formula & symmetry & system & theory & remark & result \\
\hline
Ga2 Gd3 Ni6 & Im-3m & - & ML-PBEsol & - & ρ(300 K) 102 micro-ohm cm \\
cubic Cu$_{3}$Au (100)/hexagonal Ru (10-11) interface, fit 3 & - & - & ML-r2SCAN+rVV10 & this method failed a lab check & separation work 4.3 J m-2 \\
NaCl-type LaBi (100)/InSe (0001) (P-6m2) interface & - & - & ML-r2SCAN+rVV10 & this method failed a lab check & separation work 0.4 J m-2 \\
YAgOS & P4/nmm & - & ML-HSE06 & - & predicted VBM–CBM gap 2.2 eV \\
Ca3SnSe4 & Pm-3m & - & ML-r2SCAN+rVV10 & - & incompressibility 54 GPa \\
Dy3 O17 Pb9 & P-6c2 & - & ML-r2SCAN, quasi-harmonic to first order & - & mean linear thermal expansion coefficient at room temperature from r2SCAN 8 ppm/°C \\
bcc Cr & - & isolated Ru solute atom & ML-r2SCAN & - & dissolution energy from the elemental solute 0.4 eV \\
amorphous S54Zn46 oxide & - & - & ML-r2SCAN+rVV10 & a learned potential made the glass & formation energy -1.8 eV/atom \\
Ag2SnGeS4 & Pmn21 & S on Ag's site & ML-r2SCAN with HSE06 band edges & further charges may be stable & (+/0) CTL above the VBM 0.6 eV \\
Ge2 Ir1 Pd1 Y1 & I-4m2 & - & ML-r2SCAN & - & plasma frequency 4.2 eV \\
ErPt2 on CdS(0001) & - & - & ML-r2SCAN with HSE06 band edges & this method failed a lab check; 4f levels left out & electron Schottky barrier -0.3 eV \\
film of ZrC on GaN (000-1) & - & - & ML-r2SCAN with HSE06 band edges & this method failed a lab check & electron Schottky barrier 0.3 eV \\
monolayer HfSe$_{2}$/Hf (0001) & - & - & ML-r2SCAN+rVV10 & - & work of adhesion W$_{adh}$ for rigid separation 2.0 J m-2 \\
As3 Sc10 Y3 & P-62m & - & ML-r2SCAN & - & incompressibility 69 GPa \\
In1 Sb1 & F-43m & carbon at the antimony position & ML-r2SCAN+rVV10 with HSE06 band edges & further charges may be stable & (0/-) CTL above the VBM 0.0 eV \\
Pt3Sn(111) on CuAlO2(01−12) (delafossite structure) & - & - & ML-r2SCAN+rVV10 with HSE06 band edges & - & electron Schottky barrier 2.0 eV \\